## AuO3 (space group Cmcm), (010) surface
ML-r²SCAN+rVV10 results
surface formation energy: 0.20 J/m^2